{"compound": "Hf2AlFe4Ge2", "space_group": "Pmc21", "method": "ML-r2SCAN", "ε″ (interband, 1 eV)": 35.4}
{"compound": "YCd2", "space_group": "P6/mmm", "method": "ML-r2SCAN", "ε″ (interband, 1 eV)": 18.5}